These calculated values have been blurred a little, so none is exact

4H-SiC (space group P63mc), As on Si's site next to C on Si's site by approximate HSE06 -> binding energy for all-neutral constituents 0.04 eV
wurtzite AlN (space group P63mc), Ge on the Al site paired with a Hf_Al substitution by approximate HSE06 -> -1/-2 level, VBM-referenced 5.44 eV
MgO (space group Fm-3m), Ti substituting for Mg as a nearest neighbour of a single Na atom replacing Mg by approximate HSE06 -> binding energy, neutral complex from neutral partners 5.17 eV
bixbyite In2O3, diffusing Br interstitials [-1] by approximate HSE06 (remark: In r2SCAN a form with the displaced host atom further from the guest, or the host further rearranged, lies up to 0.3 eV below the lowest compact form) -> migration enthalpy (in all three dimensions) 1.92 eV
diamond cubic Si (space group Fd-3m), B on Si's site next to In on Si's site by approximate HSE06 -> binding energy (attraction positive) for B_Si(-1) + In_Si(0) + h⁺ → B_Si–In_Si(0) 0.07 eV
ZnO, -2 state of vacancy-mediated Ca_Zn (V_Zn partner), wurtzite by approximate r2SCAN -> migration enthalpy (within the (0 0 1) plane) 0.58 eV
rhombohedral LaAlO3 (space group R-3c), Mg_Al substitution by approximate HSE06 -> ε(+1/0) referenced to the valence band edge 0.08 eV
SiGe (space group F-43m), diffusing P interstitials, q = -1, ordered zinc-blende by approximate r2SCAN -> rate-limiting migration barrier (in all three dimensions) 0.4 eV